Surrogate-model predictions (not simulated directly).

formula, space group, case, method, result
Fe2In, P-62m, (11-21) facet, ML-RPBE, adsorption energy of N by RPBE -0.4 eV
LaAg2Al2, P4/nmm, (112) facet, ML-RPBE, adsorption energy of O by RPBE -2.0 eV
BaAl2Si2, Cmcm, (130) facet, ML-RPBE, adsorption energy of H by RPBE -0.2 eV
Ti2SiN, P6_3/mmc, (10-10) facet, ML-r²SCAN, adsorption energy of CH3 by r2SCAN 0.3 eV
LaY2O3N, C2/c, (100) facet, ML-r²SCAN, adsorption energy of O by r2SCAN 0.8 eV
V4Ga2C, Fd-3m, (100) surface, an ML model of the study of adsorption in HSE06 (starting from r2SCAN's structures), adsorption energy of H by HSE06 -1.1 eV
Zr6CrAs2, P-62m, (11-21) facet, ML-RPBE, adsorption energy of N by RPBE -2.8 eV
ordered La3PTe1.5S0.5, C2/m, (100) facet, an ML model of the study of adsorption in HSE06 (starting from r2SCAN's structures), adsorption energy of H by HSE06 -0.2 eV
RhIn, C2/m, (100) facet, ML-RPBE, adsorption energy of CO by RPBE -1.5 eV
CaHg2P2, I4/mmm, (103) facet, an ML model of the study of adsorption in HSE06+D4 (starting from r2SCAN's structures), adsorption energy of O by HSE06+D4 0.1 eV
Co5ZrSe6, C2/m, (100) facet, an ML model of the study of adsorption in HSE06 (starting from r2SCAN's structures), adsorption energy of H by HSE06 0.1 eV
LaAg3, Fm-3m, (110) facet, ML-RPBE, adsorption energy of H by RPBE -0.3 eV
Sm2NbO4(AsO4), I-4m2, (001) surface, ML-RPBE, adsorption energy of OH by RPBE 2.0 eV
LaPd2Sn, Pmma, (102) facet, an ML model of the study of adsorption in HSE06+D4 (starting from r2SCAN's structures), adsorption energy of S by HSE06+D4 -2.3 eV
C12H13N3O, P-1, (2-21) surface, ML-RPBE, adsorption energy of H by RPBE 0.6 eV
Fe3Ti4Zr, P4/mmm, (104) facet, ML-RPBE, adsorption energy of H by RPBE -0.9 eV
CoPGe2, Pmn2_1, (101) facet, ML-RPBE, adsorption energy of S by RPBE -0.6 eV
Sm2Zn2C3, C2/m, (010) facet, an ML model of the study of adsorption in HSE06 (starting from r2SCAN's structures), adsorption energy of H by HSE06 -0.7 eV
TeSeO5, P-1, (01-1) facet, ML-RPBE, adsorption energy of N by RPBE 2.9 eV
TlBi2O4Cl, P4/mmm, (001) facet, ML-RPBE, adsorption energy of H by RPBE 0.4 eV
TiNb3S6, Pm, (10-1) facet, ML-RPBE, adsorption energy of OH by RPBE -0.6 eV
Ti2SiB2, P-6m2, (0001) facet, ML-RPBE, adsorption energy of N by RPBE -2.5 eV
Ba3NiO4, Pm-3m, (110) facet, ML-r²SCAN, adsorption energy of H by r2SCAN -0.9 eV
Na2IrN, Immm, (100) surface, an ML model of the study of adsorption in HSE06 (starting from r2SCAN's structures), adsorption energy of CO by HSE06 -1.1 eV